Q: What does ML-DFT-r2SCAN give for Pt2Ga3 (P-3m1)?
A: The vibrational free energy at 298 K is -42 meV atom⁻¹.

Q: What does ML-DFT-r2SCAN give for ZrSc3Se2S9F3 (Pc)?
A: The vibrational free energy at 298 K is 1 meV atom⁻¹.

Task: estimate the ML-DFT-r2SCAN result for Y3In5Se12 (C2/m).
Answer: vibrational free energy at 298 K -45 meV atom⁻¹

Q: What does ML-r²SCAN+U give for Ca2ZnWO6 (P21/c)?
A: The vibrational free energy at 298 K is 33 meV atom⁻¹.